According to ML-r²SCAN, the (320) surface of CdZnAsCl [Pna21] has an ionization potential (IP) of 5.59 eV. At the ML-r²SCAN level, the (110) surface of Ga₂MoO₆ [P4₂/mnm] shows an ionization potential (IP) of 7.66 eV. According to ML-r²SCAN, the (112̄1) surface of Ga₂SbSe [P3̄m1] has an ionization potential (IP) of 4.99 eV. According to ML-r²SCAN+rVV10, the (010) surface of AuI₇ [P1̄] has an ionization potential (IP) of 6.01 eV. At the ML-r²SCAN+rVV10 level, the (100) surface of AsTeS [C2/m] shows an ionization potential (IP) of 4.82 eV. According to ML-r²SCAN+rVV10, the (100) surface of Hf₂ZrTe₃S₁₂ [P2₁] has an ionization potential (IP) of 5.94 eV. According to ML-r²SCAN, the (100) surface of LiSr₄RhF₁₂ [I4₁md] has an ionization potential (IP) of 6.15 eV. According to ML-r²SCAN+rVV10, the (100) surface of Li2SnSe3 [Cmc21] has an ionization potential (IP) of 6.04 eV.